Estimated by a model fitted to DFT

Formula; Symmetry; Case; Method; Migration barrier [eV]
4H-SiC; P63mc, no. 186; interstitial vanadium diffusion, net charge 0; surrogate r2SCAN; 2.89